- ZrS2F2(001) surface (P-1), from the bulk band edges: ML-hybrid DFT (HSE06) electron affinity 4.06 eV
- Y2Co2Pt (C2/c): ML-DFT (r2SCAN) lowest plasmon energy 12.6 eV
- La6ZrGe2S14(01-11) surface (P3), from the bulk band edges: ML-hybrid DFT (HSE06) electron affinity 3.00 eV
- Si10H13BrN4O3 (P-1): ML-r2SCAN + SOC spin-splitting parameter α of the conduction band 0.0000 eV Å